Crystal, Symmetry, Case, Theory, Remark, Result
cubic InP(110) with a tetragonal Sn(101) overlayer, -, -, ML-r2SCAN+rVV10, this method failed a lab check, work of separation 0.83 J/m²
SrCuO2, P4/mmm, "O migration by the vacancy mechanism, path: the easiest", ML-r2SCAN on a learned potential's paths, -, migration barrier 0.99 eV
tetragonal BaCu₂O₂(100)/rhombohedral GaF₃(011̄2) heterointerface, -, -, ML-r2SCAN+rVV10 with HSE06 band edges, -, valence offset (film less substrate) 6.38 eV
Mn₂Pd₅Si, "Cmmm, No. 65", "neutral missing Pd atom (VPd), Pd-rich", ML-r2SCAN meta-GGA, -, formation energy 1.63 eV
NiAl(110) on X1 oxyorthosilicate-structured La₂SiO₅(1̄01), -, -, ML-r2SCAN+rVV10, this method failed a lab check, work of separation 1.05 J/m²
P63/mmc Cr2AlC(10-10) on I4/mmm BaO2(001), -, -, ML-r2SCAN+rVV10 with HSE06 band edges, this method failed a lab check, electron barrier 2.28 eV
In4As3P, Pmm2, Mg on In's site, ML-r2SCAN+rVV10 with HSE06 band edges, further charges may be stable, transition level above valence band (0/-1) 0.02 eV
cubic Au(100) with an orthorhombic ZrSi₂(001) overlayer, -, -, ML-r2SCAN+rVV10, this method failed a lab check, work of separation 2.72 J/m²
Ta2MoC2, P4/mmm, (101) surface, ML-r2SCAN meta-GGA, -, work function 3.87 eV
Zr5Si4, P41212, (101) surface, ML-r2SCAN meta-GGA, -, work function 4.20 eV
monolayer BiOCl in contact with NiTe₂, -, -, ML-r2SCAN+rVV10, -, unrelaxed work of separation 0.23 J/m²
Pd(001) on rock salt-structured KBr(001), -, -, ML-r2SCAN+rVV10 with HSE06 band edges, -, electron barrier 2.27 eV
P6/mmm TaB2(10-11) on C2/c Ba2ZnO3(001), -, -, ML-r2SCAN+rVV10, this method failed a lab check, work of separation 1.30 J/m²
Na₂In, "Cmcm, No. 63", -, ML-r2SCAN meta-GGA, -, resistivity at 300 K 36.0 μΩ cm
La3Zr2As4, C2/m, (201) surface, ML-r2SCAN meta-GGA, -, work function 3.06 eV
Y₂AlCoO₆, "P2₁/c, No. 14", "(001) surface, from the bulk band edges", ML-HSE06 hybrid DFT, -, ionization potential 6.30 eV
Nb₃Te/InAs(001) Schottky contact, -, -, ML-r2SCAN meta-GGA, -, interface energy 0.30 J/m²
ScCoNiSn, "F4̄3m, No. 216", -, ML-r2SCAN meta-GGA, -, plasma frequency 3.21 eV
Y₃Pd₆Al₂, "Im3̄m, No. 229", (321) surface, ML-r2SCAN meta-GGA, -, surface energy 1.49 J/m²
Ba₂RuNbO₆, "Fm3̄m, No. 225", "neutral missing O atom (VO), O-rich", ML-r2SCAN meta-GGA, -, formation energy 4.89 eV
HfSi₇O₁₆, "C2, No. 5", (112) surface, ML-GGA-PBEsol, -, surface energy 1.38 J/m²
Ni(001) on lithiophosphate-structured Li₃PO₄(110), -, -, ML-r2SCAN+rVV10, this method failed a lab check, work of separation 0.70 J/m²
Ag3BO3, R-3c, Si on B's site, ML-r2SCAN with HSE06 band edges, further charges may be stable, transition level above valence band (+1/0) 1.35 eV
NaInGeTe₄, "I4̄, No. 82", "Sr replacing Ge (SrGe), at the chemical potential limit most favorable to the defect", ML-r2SCAN+rVV10 with HSE06 band edges, further charges may be stable, formation energy with Fermi level in mid gap 2.35 eV